| Crystal | Symmetry | Functional | Remark | Predicted minimum direct band gap with spin-orbit coupling [eV] |
|---|---|---|---|---|
| NdWN3 | C2/c | ML-r²SCAN | 4f levels left out | 2.73 |
| C6H4N2O7Te | P2_12_12_1 | ML-r2SCAN+rVV10 | - | 2.17 |
| Ga6CdTe10 | C2 | ML-HSE06 | - | 1.33 |
| TlKBr2 | R-3m | ML-HSE06 | - | 3.96 |
| LiCa2ReN4 | P2_1/m | ML-r²SCAN | - | 2.29 |
| ZnGaAlTeO3 | P1 | ML-r2SCAN+rVV10 | - | 2.18 |
| HfRhAs | F-43m | ML-r²SCAN | - | 0.77 |
| BiGeS4 | P2_1/c | ML-r2SCAN+rVV10 | - | 1.54 |
| RbAgPtBr6 | P312 | ML-HSE06 | - | 2.17 |
| InYS2 | R-3m | ML-HSE06 | - | 2.66 |
| Ba2Te2C2O3 | P4/ncc | ML-HSE06 | - | 1.85 |
| Bi4O4IBr3 | P4mm | ML-r2SCAN+rVV10 | - | 1.68 |
| Ho2Po5O13 | P-1 | ML-r2SCAN+rVV10 | 4f levels left out | 2.61 |
| Ba9CeGaAs4N4 | R3m | ML-HSE06 | - | 0.86 |
| Fr2TlAlF6 | Fm-3m | ML-HSE06 | - | 6.36 |
| K2Y2Zn2Sb2S11 | P2_1/c | ML-HSE06 | - | 2.63 |